ML estimates for possibly hypothetical materials (not simulated directly)

At the ML-r²SCAN+rVV10 level, a Cu (111)/InTaO4 (010) stack (remark: this method failed a lab check) shows an interface separation energy of 1.31 J/m2.

According to ML-r²SCAN+U, V7Zn7Co8H9CO38 (space group P-1) (at 300 kelvin) has a κL (isotopically pure) of 3.5 W m⁻¹ K⁻¹.